# ML estimates for real and hypothetical materials (not first-principles results)

* tetragonal Zn$_5$Au$_4$Ni [P4/mmm]: ML-r2SCAN meta-GGA ρ$_{0λ}$ product 9.1 ×10⁻¹⁶ Ω m²
* amorphous Ti47Hf31Nb22 oxide: ML-r²SCAN+rVV10 (remark: a learned potential made the glass) mean cation coordination number 5.93
* WCo5Zn4 [I41/amd]: ML-r2SCAN meta-GGA reflectivity (550 nm) 56.2 %
* monoclinic In$_3$ZnAu$_2$Y$_2$ [Cm]: ML-r2SCAN meta-GGA 12 component of the elastic stiffness tensor in Voigt notation 60 GPa